# Approximate values from a learned model for possibly hypothetical materials (not first-principles results)

## TiAs2O7 (P63/m)
ML-r²SCAN results
CBM effective mass: 1.79 m₀

## LaTiO3Br (C2/m)
ML-r²SCAN results
CBM effective mass: 9.0 m₀